Neural-network predictions for materials that may not exist (not first-principles results)

1. B4H4K2O9 (Pbcn): ML-HSE06, on the structure from r2SCAN electronic contribution to the relative permittivity at the HSE06 level 2.2